Machine-learning estimates for possibly hypothetical materials (not calculations):

When Ba2NiPtO6 in Fm-3m, no. 225 is calculated with ML-r²SCAN+U, the density of states at the Fermi level is 0.359 per eV per atom.
We ran ML-DFT (r2SCAN) on Nb6VZn3Ru6W8 in Immm and found that its density of states at the Fermi level is 0.448 per eV per atom.